# Machine-learning estimates for materials that may not exist (not first-principles results)

## largely disordered Al on amorphous ZrO2
ML-DFT (r2SCAN) results
remark: a learned potential made the glass
unrelaxed work of separation: 2.26 J m-2

## amorphous SiO2–AuHf interface
ML-DFT (r2SCAN) results
remark: a learned potential made the glass
unrelaxed work of separation: 1.50 J m-2

## amorphous HfO2–crystalline WZrC2 interface
ML-DFT (r2SCAN) results
remark: a learned potential made the glass
unrelaxed work of separation: 1.85 J m-2

## GaIn on amorphous Al2O3
ML-DFT (r2SCAN) results
remark: a learned potential made the glass
unrelaxed work of separation: 0.51 J m-2

## Tl3V on amorphous Al2O3
ML-DFT (r2SCAN) results
remark: a learned potential made the glass
unrelaxed work of separation: 0.39 J m-2

## amorphous SiO2–crystalline Zr3TaC4 interface
ML-DFT (r2SCAN) results
remark: a learned potential made the glass
unrelaxed work of separation: 1.05 J m-2

## HfTi on amorphous ZrO2 with 4.5 O/nm² between them
ML-DFT (r2SCAN) results
remark: a learned potential made the glass
unrelaxed work of separation: 4.12 J m-2

## largely disordered Lu3Nb on amorphous ZrO2
ML-DFT (r2SCAN) results
remark: a learned potential made the glass
unrelaxed work of separation: 5.23 J m-2

## crystalline Tc3Mo on amorphous ZrO2 with 2 O/nm² between them
ML-DFT (r2SCAN) results
remark: a learned potential made the glass
unrelaxed work of separation: 2.62 J m-2

## amorphous Al2O3–BiCa interface, with 4.5 O/nm² at the interface
ML-DFT (r2SCAN) results
remark: a learned potential made the glass
unrelaxed work of separation: 2.52 J m-2

## amorphous HfO2–ZnTa interface
ML-DFT (r2SCAN) results
remark: a learned potential made the glass
unrelaxed work of separation: 1.45 J m-2

## amorphous Al2O3–NbSi interface, with 2 O/nm² at the interface
ML-DFT (r2SCAN) results
remark: a learned potential made the glass
unrelaxed work of separation: 2.01 J m-2

## amorphous SiO2–crystalline Ti3Mo interface
ML-DFT (r2SCAN) results
remark: a learned potential made the glass
unrelaxed work of separation: 3.37 J m-2

## amorphous HfO2–largely disordered Y3Mo interface
ML-DFT (r2SCAN) results
remark: a learned potential made the glass
unrelaxed work of separation: 4.11 J m-2

## amorphous SiO2–Hf3Si interface
ML-DFT (r2SCAN) results
remark: a learned potential made the glass
unrelaxed work of separation: 2.49 J m-2

## crystalline Zr3ScN4 on amorphous Al2O3 with 4.5 O/nm² between them
ML-DFT (r2SCAN) results
remark: a learned potential made the glass
unrelaxed work of separation: 4.44 J m-2

## Ru on amorphous HfSiO4 with 7 O/nm² between them
ML-DFT (r2SCAN) results
remark: a learned potential made the glass
unrelaxed work of separation: 0.91 J m-2

## amorphous Al2O3–crystalline MoNb interface, with 4.5 O/nm² at the interface
ML-DFT (r2SCAN) results
remark: a learned potential made the glass
unrelaxed work of separation: 2.03 J m-2

## Ru3Fe on amorphous Al2O3
ML-DFT (r2SCAN) results
remark: a learned potential made the glass
unrelaxed work of separation: 1.59 J m-2

## amorphous Al2O3–BiRh interface
ML-DFT (r2SCAN) results
remark: a learned potential made the glass
unrelaxed work of separation: 0.12 J m-2

## Hf3Tl on amorphous HfO2
ML-DFT (r2SCAN) results
remark: a learned potential made the glass
unrelaxed work of separation: 2.82 J m-2

## amorphous SiO2–LuTa interface
ML-DFT (r2SCAN) results
remark: a learned potential made the glass
unrelaxed work of separation: 2.94 J m-2

## amorphous ZrO2–crystalline RuTa interface
ML-DFT (r2SCAN) results
remark: a learned potential made the glass
unrelaxed work of separation: 3.71 J m-2

## amorphous Al2O3–largely disordered CuNb interface
ML-DFT (r2SCAN) results
remark: a learned potential made the glass
unrelaxed work of separation: 2.72 J m-2

## amorphous SiO2–VRu interface
ML-DFT (r2SCAN) results
remark: a learned potential made the glass
unrelaxed work of separation: 1.60 J m-2

## amorphous Al2O3–IrSn interface
ML-DFT (r2SCAN) results
remark: a learned potential made the glass
unrelaxed work of separation: 0.52 J m-2

## MnAu on amorphous Al2O3
ML-DFT (r2SCAN) results
remark: a learned potential made the glass
unrelaxed work of separation: 0.73 J m-2

## AgIn on amorphous SiO2
ML-DFT (r2SCAN) results
remark: a learned potential made the glass
unrelaxed work of separation: 0.04 J m-2

## amorphous Al2O3–crystalline Al3NbN4 interface
ML-DFT (r2SCAN) results
remark: a learned potential made the glass
unrelaxed work of separation: 2.36 J m-2

## amorphous ZrO2–Ni3Ir interface, with 7 O/nm² at the interface
ML-DFT (r2SCAN) results
remark: a learned potential made the glass
unrelaxed work of separation: 2.45 J m-2

## MoW on amorphous Al2O3
ML-DFT (r2SCAN) results
remark: a learned potential made the glass
unrelaxed work of separation: 2.34 J m-2

## amorphous ZrO2–Tc3Ni interface
ML-DFT (r2SCAN) results
remark: a learned potential made the glass
unrelaxed work of separation: 2.49 J m-2